Approximate values from a learned model:

[ML-r2SCAN] aluminum lanthanum silicon oxide glass (Al₀.₆₂La₀.₃Si₀.₀₈O₁.₅₄) (remark: a learned potential made the glass): predicted electronic gap counting tail states = 4.20 eV
[ML-HSE06] amorphous Al48Y38Si9Ta5 oxide (remark: a learned potential made the glass): predicted electronic gap counting tail states = 5.33 eV